Learned estimates of DFT results for materials that may not exist (not calculations)

| Crystal | Space group | Case | Method | Remark | Result |
|---|---|---|---|---|---|
| CdTa gate on a-Al2O3 | - | - | ML-r2SCAN | a learned potential made the glass; this method failed a lab check | EWF 3.84 eV |
| amorphous W76N22Ni2 | - | - | ML-r2SCAN | a learned potential made the glass; the modulus is about 15% above a fully relaxed glass's | Young's modulus E 235 GPa |
| CsBi(MoO4)2 | P-1, triclinic | - | ML-HSE06 | - | predicted band gap E_g 4.29 eV |
| β-AlGaO3/β-Al1.5Ga0.5O3, coherently strained to (001)-oriented β-Ga2O3 | - | - | an ML model of a dielectric-dependent hybrid+SOC | this method failed a lab check | band offset VBM(β-AlGaO3) − VBM(β-Al1.5Ga0.5O3) 0.17 eV |
| amorphous La20.8Bi19.2O60 | - | - | ML-r2SCAN+rVV10 | a learned potential made the glass | energy of formation -2.54 eV/atom |
| Cs2BaNb2O7 | Fmm2, orthorhombic | (100) surface, from the bulk band edges | ML-HSE06 | - | ionization potential (IP) 3.79 eV |
| Cu3MgCr2O8 | R-3m | (11-20) surface | ML-r2SCAN | - | surface energy σ 1.11 J/m2 |
| Y3Ni2Pd | P4/mmm, tetragonal | (111) surface | ML-r2SCAN | - | WF 3.14 eV |